| compound | symmetry | method | remark | result |
|---|---|---|---|---|
| SrYCo6B4 | Pmmm | ML-r2SCAN meta-GGA | - | shear modulus 119 GPa |
| K2MgGeO4 | Pca21 | ML-r2SCAN meta-GGA | without LO-TO splitting | highest zone-center phonon 822 cm-1 |